Calculated results with some random noise added

approximate HSE06 run on C (Fd-3m), tin at a carbon site beside arsenic in place of one carbon atom (remark: As_C–Sn_C(+1) may not be converged) finished: binding energy when E_F lies at mid-gap = -3.02 eV